Surrogate-model predictions

With estimated HSE06, we obtain for the Li_Ga-Ni_Ga complex in zinc-blende GaAs a pair binding energy (Li_Ga(-1) + Ni_Ga(0) → Li_Ga–Ni_Ga(-1)) of 0.25 eV.

Calculations on chlorine at a carbon site next to nickel at a carbon site in 4H-SiC with ML-estimated HSE06 yield a pair binding energy at total charge +1 of 2.1 eV.

Calculations on the Al_Si substitutional defect and substitutional Zn on the Si site side by side in Si2N2O in Cmc21 with ML-predicted HSE06 (remark: shallow levels aren't counted) yield a transition level below conduction band (0/-1) of 5.6 eV.

With surrogate HSE06, we obtain for Si on N's site next to a vacancy of Ga in wurtzite GaN an energy lowering upon pairing, Si_N(+1) + v_Ga(0) → Si_N–v_Ga(+1) of 5.21 eV.

With ML-estimated HSE06, we obtain for a complex of Cl on the O site and substitutional Li on the Al sublattice in alpha-Al2O3 in R-3c (remark: shallow levels aren't counted) a ε(+2/+1) referenced to the valence band edge of 0.52 eV.

With ML-estimated r2SCAN, we obtain for the -1 state of interstitially diffusing N in GaP in F-43m (zinc-blende) an energy barrier for diffusion (excluding formation) of 1.45 eV.

With ML-HSE06, we obtain for one H atom in an interstitial position next to a single Mn atom replacing Hf in polar orthorhombic HfO2 (remark: shallow levels aren't counted) an energy of the -2/-3 transition below the conduction band bottom of 1.5 eV.

With ML-estimated r2SCAN, we obtain for interstitial Hf with charge +1 in ZnTe in F-43m (zinc-blende) a migration barrier of 1.22 eV.

Calculations on the interstitial Si atom carrying total charge +1 in Ge in Fd-3m (diamond-cubic) with ML-predicted r2SCAN yield an energy barrier for diffusion (excluding formation) of 0.69 eV.

Calculations on substitutional C on the Se sublattice paired with interstitial Cr in bulk 2H-WSe2 with ML-estimated HSE06 yield an energy lowering upon pairing, C_Se(-1) + Cr_i(+1) → C_Se–Cr_i(0) of 2.08 eV.

With ML-r2SCAN, we obtain for Ga on O moving with a neighbouring V_O, q = +1 in monoclinic ZrO2 a long-range migration barrier of 2.76 eV.

With estimated HSE06, we obtain for the P_Si substitutional defect as a nearest neighbour of an extra Fe atom between lattice sites in Si-I (remark: shallow levels aren't counted) a ε(+2/+1) measured down from the conduction band edge of 0.86 eV.

Calculations on the As-on-N substitution and one Zr atom in place of a host Al atom side by side in wurtzite AlN with estimated HSE06 yield a binding energy (positive if they attract) (As_N(+1) + Zr_Al(+1) → As_N–Zr_Al(+2)) of -0.38 eV.

Calculations on the Ti vacancy next to interstitial N in tetragonal SrTiO3 with estimated HSE06 (remark: shallow levels aren't counted) yield a -2/-3 charge-state transition energy above the VBM of 2.05 eV.

Calculations on Pt on the C site paired with Si substituting for C in diamond with ML-predicted HSE06 (remark: shallow levels aren't counted) yield a ε(0/-1) above the valence band maximum of 3.13 eV.

Calculations on one Mg atom in place of a host Si atom with a single Be interstitial as its nearest neighbour in β-Si3N4 in P63/m with estimated HSE06 (remark: shallow levels aren't counted) yield a location of ε(+1/0) above the valence band edge of 0.24 eV.

With estimated HSE06, we obtain for Ti on the Zr sublattice and Br on the O sublattice on neighbouring sites in HfZrO4 in Pc (an ordered alloy) a binding energy for all-neutral constituents of 2.11 eV.

With ML-DFT-HSE06, we obtain for a vacancy of O next to interstitial vanadium (V, which isn't a vacancy) in α-quartz SiO2 in P3221 (remark: shallow levels aren't counted) a (4+/2+) transition level above the valence band of 1.02 eV.

With ML-predicted HSE06, we obtain for a pair made of substitutional Al on the Ga site and a vanadium interstitial in beta-gallium sesquioxide in C2/m, no. 12 an association energy (neutral defects, positive = bound) of 0.02 eV.

Calculations on a W_In substitution next to Y on the Zn site in crystalline InGaZnO4, with Ga and Zn ordered in rows with surrogate HSE06 yield a binding energy (positive if they attract) (Fermi level at the conduction band's bottom) of -0.16 eV.

Calculations on a nearest-neighbor pair of an extra, interstitial copper atom and hafnium in place of one indium atom in bixbyite In2O3 with ML-predicted HSE06 yield an energy released by the reaction Hf_In(+1) + Cu_i(+1) → Hf_In–Cu_i(+2) of -0.25 eV.

Calculations on K on Ga's site next to interstitial F in CuAu-I ordered InGaAs2 in P-4m2 (an ordered alloy) with ML-estimated HSE06 (remark: shallow levels aren't counted) yield a E(+1/0) − E_VBM of 0.06 eV.

With ML-r2SCAN, we obtain for Y migration by the interstitial mechanism in MgO in Fm-3m (rock-salt, charge +3) a kinetic barrier to long-range diffusion of 3.06 eV.

Calculations on Li on B's site next to interstitial C in cubic BN with ML-estimated HSE06 yield a binding energy evaluated at mid-gap of 2.31 eV.

With estimated HSE06, we obtain for scandium replacing a germanium atom beside lutetium replacing a germanium atom in alpha-quartz GeO2 a fixed-charge binding energy (q = -1) of 0.69 eV.